Estimates for ideal, clean interfaces

- MoGe2(001)/BaNiF6(11-20) interface: estimated r2SCAN+rVV10 (remark: this method failed a lab check: work of separation) work of separation W_sep 2.6 J m⁻²
- Pt3Ge(101)/Si2CN4(100) interface: estimated r2SCAN+rVV10 (remark: this method failed a lab check: work of separation) work of separation W_sep 1.51 J m⁻²
- P4/mbm Hf3Ge2(100) on Pm-3m HfRu(110): estimated r2SCAN+rVV10 work of separation W_sep 3.44 J m⁻²
- HfMo2(110)/HfS3(001) interface: estimated r2SCAN+rVV10 (remark: this method failed a lab check: work of separation) work of separation W_sep 2.87 J m⁻²
- GeSb2Te4(0001)/ZnAs(001) interface: estimated r2SCAN+rVV10 work of separation W_sep 0.33 J m⁻²
- Ag(110)/ScSi(010) interface: estimated r2SCAN+rVV10 work of separation W_sep 2.29 J m⁻²
- Cmcm DyCl3(010) on P63/mmc MoS2(0001): estimated r2SCAN+rVV10 work of separation W_sep 0.19 J m⁻²
- Zr5Ge3(0001)/SrMg2Bi2(0001) interface: estimated r2SCAN+rVV10 (remark: this method failed a lab check: work of separation) work of separation W_sep 2.27 J m⁻²
- YCu5(11-21)/FeNi3(111) interface: estimated r2SCAN+rVV10 work of separation W_sep 3.53 J m⁻²
- PtSe2(0001)/NbGe2(0001) interface: estimated r2SCAN+rVV10 work of separation W_sep 1.05 J m⁻²
- P63/mcm Sc5Si3(0001) on Fm-3m InTe(111): estimated r2SCAN+rVV10 work of separation W_sep 2.56 J m⁻²
- BaMoO3(100)/Li2O(111) interface: estimated r2SCAN+rVV10 (remark: this method failed a lab check: work of separation) work of separation W_sep 1.47 J m⁻²
- R-3m MgAl2Se4(0001) on P63/mmc InGaO3(0001): estimated r2SCAN+rVV10 work of separation W_sep 0.25 J m⁻²
- tetragonal HfO2(001)/OsAl2(001) interface: estimated r2SCAN+rVV10 work of separation W_sep 1.93 J m⁻²
- PdCoO2(01-15)/MnAs(10-10) interface: estimated r2SCAN+rVV10 work of separation W_sep 1.87 J m⁻²
- Ga(111)/MgF2(110) interface: estimated r2SCAN+rVV10 (remark: this method failed a lab check: work of separation) work of separation W_sep 0.5 J m⁻²
- TaP(103)/InSb(110) interface: estimated r2SCAN+rVV10 (remark: this method failed a lab check: work of separation) work of separation W_sep 0.86 J m⁻²
- V3Sb(110)/HfIr3(111) interface: estimated r2SCAN+rVV10 work of separation W_sep 5.31 J m⁻²
- LaH2(111)/HfTe5(010) interface: estimated r2SCAN+rVV10 work of separation W_sep 1.41 J m⁻²
- R-3m BaSiF6(10-10) on P43212 ZnP2(001): estimated r2SCAN+rVV10 work of separation W_sep 0.43 J m⁻²
- MgI2(0001)/cubic ZrO2(110) interface: estimated r2SCAN+rVV10 work of separation W_sep 0.42 J m⁻²
- Pm-3m LaZn(111) on Fm-3m ZrB12(111): estimated r2SCAN+rVV10 work of separation W_sep 4.13 J m⁻²
- NbAs(101)/W2C(101) interface: estimated r2SCAN+rVV10 work of separation W_sep 4.05 J m⁻²
- Pm-3m MgPd(100) on F-43m NiMnSb(110): estimated r2SCAN+rVV10 work of separation W_sep 2.61 J m⁻²
- TiSi2(001) [Fddd]/HfH2(112) interface: estimated r2SCAN+rVV10 work of separation W_sep 2.67 J m⁻²
- TmMg(100)/cubic ZrO2(110) interface: estimated r2SCAN+rVV10 (remark: this method failed a lab check: work of separation) work of separation W_sep 2.14 J m⁻²
- LiH(100)/Na2O(111) interface: estimated r2SCAN+rVV10 work of separation W_sep 0.37 J m⁻²
- P-3m1 TiTe2(0001) on Pnma SrIn2O4(100): estimated r2SCAN+rVV10 (remark: this method failed a lab check: work of separation) work of separation W_sep 0.38 J m⁻²
- Y3Ge5(010)/Nb(110) interface: estimated r2SCAN+rVV10 work of separation W_sep 2.97 J m⁻²
- Ir(001) on TaB(111) (CrB structure): estimated r2SCAN+rVV10 (remark: this method has passed no lab check, and failed one on pairs that react) work of separation W_sep 6.19 J m⁻²
- Pt2B(10-10)/YNi2(111) interface: estimated r2SCAN+rVV10 work of separation W_sep 3.79 J m⁻²
- TiB(001)/HfB2(10-11) interface: estimated r2SCAN+rVV10 work of separation W_sep 3.97 J m⁻²